Provenance: each value below was estimated by a machine-learned model emulating the named method, and none was calculated or measured. Some random noise has been added.

Our ML-predicted r2SCAN estimate of the segregation energy for an interstitial Ta atom at the buried interface of Mo-covered Si(111) (remark: an idealized interface) is about -2.9 eV.
Density functional theory with ML-predicted r2SCAN puts the segregation energy (final minus initial energy as the dopant leaves the semiconductor interior for the best interface site) for a single Cr interstitial at the plane of contact between CaPb3 and Si(001) (remark: an idealized interface) at -1.33 eV.
ML-predicted r2SCAN | a single F interstitial located at the Si(001)/TiIr boundary (remark: an idealized interface) | best-site segregation energy (interface minus semiconductor interior) | -1.32 eV
The entry for an interstitial Sc atom at the plane of contact between Os and Si(110) (remark: an idealized interface) records the ML-predicted r2SCAN segregation energy per dopant atom as about -3.33 eV.
Here the dopant segregation energy (positive if the dopant prefers the semiconductor interior to every interface site) for W at an interstitial site at the boundary between Si(001) and a film of IrSn (remark: an idealized interface) is given by ML-predicted r2SCAN as about -2.18 eV.
Turning to the Ru interstitial at an interface site in the NbGe2 (CrSi2 type)/Si(001) stack (remark: an idealized interface), the ML-predicted r2SCAN segregation energy (negative when the best interface site is more stable than a site inside the semiconductor) amounts to about -1.83 eV.
The ML-predicted r2SCAN data give the interfacial segregation energy for an interstitial W atom at the junction of ScIr (relaxed from COD 1537629) and Si(110) (remark: an idealized interface) as -2.3 eV.
At the ML-predicted r2SCAN level, the segregation energy (energy change on moving the dopant from inside the semiconductor to its most stable interface site) for substitutional Be on the Si site sitting between the amorphous Ti0.6Zn0.4O1.6 film and the SiGe(001) surface (remark: an idealized interface; a learned potential made the glass) is about -1.09 eV.
The ML-predicted r2SCAN segregation energy (negative when the best interface site is more stable than a site inside the semiconductor) for a single Ti interstitial at the Si(111) face beneath a layer of PdTe (remark: an idealized interface) is about -2.1 eV.
For a system consisting of an interface between Mo3Ge (A15) and Si(111) containing N on a host lattice site (remark: an idealized interface), the ML-predicted r2SCAN interfacial segregation energy (energy at the preferred interface site, taking the semiconductor interior as zero) is about -1.7 eV.
Method: ML-predicted r2SCAN; property: interfacial segregation energy (energy at the preferred interface site, taking the semiconductor interior as zero); structure: C occupying one Si site at the buried interface of Pd-covered SiGe(001) (remark: an idealized interface); value: -0.69 eV.
[ML-predicted r2SCAN] The dopant segregation energy for N occupying one Si site at the plane of contact between RuO2 and Si(001) (remark: an idealized interface) is -2.7 eV.
ML-predicted r2SCAN | the La3Se4 (relaxed from COD 1537932)/Ge(001) interface with one Al atom in an interstitial position (remark: an idealized interface) | segregation energy (negative when the best interface site is more stable than a site inside the semiconductor) | about -2.11 eV
Result for the Mg (hcp)/Si(110) interface with substitutional Al on the Si site (remark: an idealized interface), ML-predicted r2SCAN level, segregation energy (best interface site versus semiconductor bulk, negative values favour pile-up): about -0.76 eV.
